Estimated by a model fitted to DFT

crystal & theory & remark & result \\
\hline
Cu₃Au(111) in contact with LaOCl(001) & ML-r2SCAN+rVV10 & this method failed a lab check: a work of adhesion's change between two substrates & interfacial cleavage energy 0.5 J m⁻² \\
TiSb₂(110)/Na₂O(110) interface & ML-r2SCAN+rVV10 & this method failed a lab check: work of separation & work of separation (WoS) 1 J m⁻² \\